Machine-learning estimates, not calculations

diamond-cubic Ge (space group Fd-3m), Te_Ge-V_Ge complex / surrogate HSE06 (remark: shallow levels aren't counted) / location of ε(+1/0) above the valence band edge 0.02 eV